Estimates, from a fitted model

# ML-estimated band gap [eV]; ML-estimated melting point [K]; ML-estimated heat of formation [eV/atom]; ML-estimated highest Raman-active frequency [meV]
Ge<sub>0.07</sub>TePb<sub>0.93</sub> 0.30, 1134, -0.34, 4.95
Ba<sub>0.5</sub>Sr<sub>0.5</sub>B<sub>6</sub> 1.93, 2652, -0.46, 145
CsYbS<sub>1.5</sub>Se<sub>0.5</sub> 2.54, 1543, -1.95, 35.6
orthorhombic BaYCu<sub>0.7</sub>Ag<sub>0.3</sub>Se<sub>3</sub> (Cmcm, No. 63) 1.98, 1504, -1.77, 25.2
AlSb0.18As0.82 1.79, 1707, -0.52, 47.4
Bi<sub>0.9</sub>Sb<sub>0.1</sub>TeI 0.53, 791, -0.27, 19.5
FeInS 0.62, 1057, -0.40, 42.2
NaIn(BrO3)4 4.82, 611, -0.40, 109
Ge2S2.7Te0.3 2.33, 791, -0.37, 52.2
Ce(AlS2)3 2.39, 1556, -1.66, 61.6
ErMnTe<sub>3</sub> 0.34, 1377, -1.00, 23.1
Sr<sub>3</sub>EuI<sub>5</sub>Br<sub>3</sub> 3.35, 939, -2.13, 19.0
BaAlSeF 1.90, 1353, -2.41, 43.7
Sr<sub>0.3</sub>Eu<sub>0.7</sub>Te 2.14, 1801, -1.96, 16.1
Ba<sub>2.95</sub>Sr<sub>0.05</sub>Sc<sub>2</sub>O<sub>6</sub> 4.12, 1938, -3.41, 81.2
LaTa<sub>2</sub>AgSe<sub>2</sub>O<sub>11</sub> 3.73, 1335, -2.20, 118
Hg<sub>3</sub>Te<sub>1.9</sub>O<sub>0.1</sub>Cl<sub>2</sub> 2.54, 704, -0.50, 39.8
RbCd(FeO<sub>2</sub>)<sub>3</sub> 1.98, 1551, -1.67, 95.7
Sm<sub>1.99</sub>Pd<sub>0.01</sub>Te<sub>3</sub> 0.74, 1802, -1.63, 19.4
Tl<sub>2</sub>SnP<sub>0.2</sub>As<sub>1.8</sub>S<sub>6</sub> 1.78, 731, -0.35, 53.5
EuLi<sub>0.98</sub>Na<sub>0.02</sub>H<sub>3</sub> 1.50, 1008, -0.62, 129
Br<sub>2</sub>CoO<sub>6</sub> 3.73, 583, -0.27, 115
LiCdAs 0.60, 1211, -0.55, 32.3
SbAsOCl<sub>8</sub> 2.81, 315, -0.81, 100
Sr<sub>3</sub>FeHO<sub>4</sub> 2.08, 1520, -2.45, 180
Zn<sub>2</sub>In<sub>2</sub>Te<sub>5</sub> 1.55, 1105, -0.48, 24.4
Pt<sub>0.9</sub>Cu<sub>0.1</sub>I<sub>4</sub> 0.81, 606, -0.17, 22.1
rhombohedral Na<sub>2</sub>HgGeS<sub>4</sub> (R3c, No. 161) 2.77, 967, -0.80, 53.0
GaAs<sub>0.73</sub>Bi<sub>0.27</sub> 0.44, 1051, -0.28, 32.4
TlHg3As2S4F7 3.04, 687, -1.23, 69.3
Rb<sub>2</sub>NaLuBr<sub>6</sub> 5.61, 1013, -2.10, 25.3
TlCl3 3.41, 437, -0.82, 40.9